* KO8UV2 (P-3m1, No. 164): ML-r2SCAN+U mean electron mass 2.18 electron masses
* β-(AlxGa1−x)2O3 (x = 0.375)/β-Al0.25In0.25Ga1.5O3 grown on β-Al1.5In0.25Ga0.25O3(001): an ML model of a dielectric-dependent hybrid+SOC (remark: this method failed a lab check) electron barrier from the first layer into the second -0.70 eV
* HfZnSi (Pnma), (210) surface: ML-r2SCAN adsorption energy of H by r2SCAN -0.34 eV
* Li4TaSb3O12 (R3), Li migration by the vacancy mechanism, charge: 1, path: the easiest: ML-r2SCAN on a learned potential's paths migration barrier 1.41 eV
* Hf3Pd2CuInSn2 (P3m1): ML-r2SCAN shear modulus 65 GPa
* MgS0.9375Te0.0625/AlP0.9375Sb0.0625 on Zn0.9375Cd0.0625S(001): ML-HSE06+SOC (remark: this method failed a lab check) electron barrier from the first layer into the second -0.46 eV
* Cs2LiAsBr6 (Fm-3m): ML-r2SCAN+rVV10 hole mass 1.51 m_e
* O7Ta2Ti (Cm, No. 8): ML-r2SCAN mean electron mass 1.19 electron masses
* SiP2 (I41/amd), (105) surface: ML-r2SCAN surface energy 0.55 J/m²
* Sr4Zr3O10 (I4/mmm): ML-r2SCAN mean electron mass 0.62 electron masses
* CaO4V2 (P21/c, No. 14), Ca–V antisite pair, charge: 0: ML-r2SCAN+U energy to exchange two nearby atoms 2.58 eV
* two-layer MoZnTeO6 slab: ML-r2SCAN+rVV10 (remark: this method failed a lab check) work of separation 0.539 J/m²